# Estimates from a network trained on simulations for known or invented materials

Compound  Functional  Remark  Barrier height ΦBn [eV]
IrSn contact to GaAs(110)  ML-r2SCAN with HSE06 band edges  this method failed a lab check  0.73
Y2C contact to AlGaAs2(001)  ML-r2SCAN with HSE06 band edges  this method failed a lab check  0.45
Mo2S3 contact to 4H-SiC(000-1)  ML-r2SCAN with HSE06 band edges  this method failed a lab check  1.69
YGa6 contact to H-terminated diamond(111)  ML-r2SCAN with HSE06 band edges  this method failed a lab check  4.66
Hf2Ni contact to GaAs(110)  ML-r2SCAN with HSE06 band edges  this method failed a lab check  0.47
Zr2Pd contact to Cd2SeTe(110)  ML-r2SCAN with HSE06 band edges  this method failed a lab check  -0.36
PtSi contact to diamond(111)  ML-r2SCAN with HSE06 band edges  this method failed a lab check  4.52
FeB4 contact to ZnO(0001)  ML-r2SCAN with HSE06 band edges  this method failed a lab check  -0.60
ZrGe contact to AlGaAs2(110)  ML-r2SCAN with HSE06 band edges  this method failed a lab check  0.78
PdPb2 contact to ZnO(10-10)  ML-r2SCAN with HSE06 band edges  this method failed a lab check  0.01
YRh2 on diamond(111)  ML-r2SCAN with HSE06 band edges  this method failed a lab check  4.04
Pd2Ge on Ge(001)  ML-r2SCAN with HSE06 band edges  this method failed a lab check  0.65
Rh2Si contact to InAlAs2(110)  ML-r2SCAN with HSE06 band edges  this method failed a lab check  0.49
Ir contact to GaN(000-1)  ML-r2SCAN with HSE06 band edges  this method failed a lab check  1.11
Ta2Co on β-Ga2O3(001)  ML-r2SCAN with HSE06 band edges  this method failed a lab check  -0.06
PtGa2 contact to CdTe(110)  ML-r2SCAN with HSE06 band edges  this method failed a lab check  0.24
Mg2Cu contact to GaN(000-1)  ML-r2SCAN with HSE06 band edges  this method failed a lab check  0.65
ScZn on Ge(110)  ML-r2SCAN with HSE06 band edges  this method failed a lab check  0.43
W5Si3 on InAs(110)  ML-r2SCAN with HSE06 band edges  this method failed a lab check  -0.49
Pt3Sn contact to Si(001), with segregated Te  ML-r2SCAN with HSE06 band edges  this method failed a lab check  0.46
Sc5Si3 contact to Si(110), with segregated Bi  ML-r2SCAN with HSE06 band edges  this method failed a lab check  0.23
Mo2N contact to α-Ga2O3(0001)  ML-r2SCAN with HSE06 band edges  this method failed a lab check  0.89
Mo on H-terminated diamond(110)  ML-r2SCAN with HSE06 band edges  this method failed a lab check  4.78
Zr2Ni on ZnO(000-1)  ML-r2SCAN with HSE06 band edges  this method failed a lab check  -0.12